Output of a DFT surrogate for known or invented materials.

compound & space group & functional & remark & predicted E$_g$ [eV] \\
\hline
Na$_2$S$_3$ & I4$_1$md & ML-DD-r2SCANH with spin-orbit coupling & - & 3.2 \\
Tm2SrSe4 & Fd-3m & ML-HSE06 & 4f levels left out & 2.8 \\
LaTiOTe2 & C2/m & ML-HSE06 & - & 0.5 \\
LiBa$_3$SbO$_6$ & R-3c & ML-HSE06 & - & 4.9 \\
Mg$_3$SSe$_2$ & Cc & ML-HSE06 & - & 3.8 \\
LiAsF$_6$·3H$_2$O & P6$_3$mc & ML-PBE0 & - & 7.6 \\
C27H41NO8S & P1 & ML-HSE06 & - & 4.9 \\
YGa$_3$N$_4$ & Cm & ML-DD-RSH-CAM with spin-orbit coupling & - & 3.0 \\
Ca2AuZr2P3 & P63/mmc & ML-HSE06 & - & 0.0 \\
Sn3I4Cl2 & Fdd2 & ML-HSE06 & - & 2.6 \\
Li2CeCoO4 & I212121 & ML-HSE06 & - & 2.7 \\
Sr$_3$TaO$_5$ & I4/mcm & ML-HSE06 & - & 0.9 \\
Li$_3$TeF & Pm-3m & ML-G0W0 with spin-orbit coupling & - & 4.7 \\
Y$_3$Sb$_3$Pt$_2$O$_{16}$ & Cm & ML-GW (G₀W₀@r2SCAN) & - & 3.7 \\
Ba$_2$RhO$_4$ & I4$_1$/acd & ML-HSE06 & - & 0.0 \\
C$_{22}$H$_{16}$FeN$_{14}$S$_2$ & P-1 & ML-HSE06 & - & 2.7 \\
Na6Te10O33 & P-1 & ML-HSE06 & - & 3.0 \\
La$_2$Cu$_3$Si$_3$ & Pmmn & ML-HSE06 & - & 0.0 \\
Na$_7$NdUS$_2$O$_{14}$ & P3m1 & ML-HSE06 & 4f levels left out & 3.6 \\
ScTiSbO$_6$ & Pna2$_1$ & ML-HSE06 & - & 4.4 \\
Tl$_2$AgSbS$_4$ & I-4 & ML-HSE06 & - & 1.9 \\
Sr$_2$AlSbO$_5$ & Cm & ML-HSEsol & - & 4.0 \\
Cs$_2$PdS$_2$ & Immm & ML-HSE06 & - & 2.1 \\
Sr$_2$GdOsO$_6$ & C2/m & ML-HSE06 & - & 2.1 \\